ML estimates for possibly hypothetical materials (not first-principles results):

formula	space group	functional	compression modulus [GPa]
NpH3CPO5	P-1	ML-r2SCAN+rVV10	28.6
Fe3(AsO4)4(O2)2	P-1	ML-r²SCAN	27.5
CaNiRhSbAs	P4/nmm	ML-r²SCAN	108
ScTiTaO6	C2	ML-r²SCAN	189
Ca3Sc2Ni4GePd	P63/mmc	ML-r²SCAN	77
Cr3Ni3Pd	P4/mmm	ML-r²SCAN	160
MgCd2Te2Se	Cm	ML-r2SCAN+rVV10	44.1
Ni2CdSnTe2Se2	C2	ML-r²SCAN	55